Task: estimate the ML model of a dielectric-dependent hybrid + spin-orbit coupling result for the β-Ga0.75Al1.25O3–β-In0.5Al1.5O3 heterointerface, pseudomorphic on β-Al0.5Ga1.5O3(001) (remark: this method failed a lab check).
Answer: electron barrier from the first layer into the second -0.4 eV

Q: What does an ML model of a dielectric-dependent hybrid + spin-orbit coupling give for the SrZrO3–Ba0.5Pb0.5Hf0.75Ti0.25O3 heterointerface, pseudomorphic on PbTiO3(001) (remark: this method failed a lab check)?
A: The electron barrier from the first layer into the second is -1.2 eV.

Q: What does an ML model of a dielectric-dependent hybrid + spin-orbit coupling give for the Ag0.5K0.5TaO3–Sr0.5Ba0.5TiO3 heterointerface, pseudomorphic on Sr0.5Ca0.5TiO3(001) (remark: this method failed a lab check)?
A: The electron barrier from the first layer into the second is -0.1 eV.

Task: estimate the ML model of a dielectric-dependent hybrid + spin-orbit coupling result for KTaO3/CaZr0.75Ti0.25O3 on Sr0.5Pb0.5TiO3(001) (remark: this method failed a lab check).
Answer: electron barrier from the first layer into the second 1.1 eV